# Learned estimates of DFT results for materials that may not exist

We ran ML-r2SCAN+D4 on Cd2SO in P-1 and found that its estimated VBM–CBM gap is 0.67 eV.